Machine-learning estimates for known or invented materials (not simulated directly):

| compound | space group | method | hole effective mass mp* [m_e] |
|---|---|---|---|
| FrSr2IO6 | No. 146 | ML-DFT-r2SCAN | 10.8 |
| Ra2CaCu2HgO6 | No. 123 | ML-DFT-r2SCAN | 0.54 |
| Ca4HgO5 | No. 12 | ML-DFT-r2SCAN | 1.89 |
| Sr2Ca2Mn3TiO12 | No. 6 | ML-r2SCAN+U | 1.95 |
| WO(PO4) | No. 15 | ML-r2SCAN+U | 3.4 |
| KAg(NO3)2 | P21/c | ML-DFT-r2SCAN | 10.5 |
| Hf(HPO3)2 | No. 160 | ML-r2SCAN+rVV10 | 2.36 |
| YV3O9 | No. 15 | ML-DFT-r2SCAN | 9.5 |
| Rb2NiPt2O6 | No. 40 | ML-r2SCAN+U | 4.5 |
| Sr6MoO6(AuO3)2 | No. 63 | ML-r2SCAN+rVV10 | 2.38 |
| Na2PdSe2 | No. 71 | ML-r2SCAN+rVV10 | 1.17 |
| Nd2SeO6 | No. 15 | ML-DFT-r2SCAN | 2.83 |